Surrogate-model predictions for materials that may not exist.

With ML-r2SCAN+rVV10, we obtain for K2Y2ZrSe6 (C2/m, monoclinic) an electron band mass of 0.76 m0.
Calculations on Mg2GdNbO6 (Fm-3m, cubic) with ML-r2SCAN meta-GGA yield an electron band mass of 1.76 m0.
With ML-r2SCAN+rVV10, we obtain for Hg3CdZn4Se8 (P-4, tetragonal) an electron band mass of 0.076 m0.
With ML-r2SCAN+U, we obtain for Sr16Sb8O31 (P1, triclinic) an electron band mass of 1.45 m0.
With ML-r2SCAN+rVV10, we obtain for LaBi3O4Br4 (Pnna) an electron band mass of 0.46 m0.
With ML-r2SCAN meta-GGA, we obtain for Pr6IrO12 (R-3) an electron band mass of 14.7 m0.
Calculations on LaAu(CO3)2 (C2/c) with ML-r2SCAN meta-GGA yield an electron band mass of 1.54 m0.
With ML-r2SCAN+rVV10, we obtain for Fr2NiP2 (Cmcm, orthorhombic) an electron band mass of 0.73 m0.
With ML-r2SCAN+U, we obtain for NiCoO(PO4) (C2/c, monoclinic) an electron band mass of 5.6 m0.
With ML-r2SCAN meta-GGA, we obtain for Na2BeGe2O6 (Fdd2, orthorhombic) an electron band mass of 0.47 m0.
Calculations on SrCu2SnSe4 (copper strontium tin selenide) (I-4, tetragonal) with ML-r2SCAN meta-GGA yield an electron band mass of 0.140 m0.
Calculations on Bi2SiO5 (bismuth metasilicate) (C2/c, monoclinic) with ML-r2SCAN meta-GGA yield an electron band mass of 0.90 m0.
Calculations on Sn3PoS8 (R-3m) with ML-r2SCAN+rVV10 yield an electron band mass of 0.43 m0.
Calculations on C6H14N2Se9 (C2/c, monoclinic) with ML-r2SCAN+rVV10 yield an electron band mass of 1.37 m0.
Calculations on YGaF6 (C2/m, monoclinic) with ML-r2SCAN meta-GGA yield an electron band mass of 0.64 m0.
With ML-r2SCAN+U, we obtain for BiSnTaO6 (P42nm, tetragonal) an electron band mass of 1.00 m0.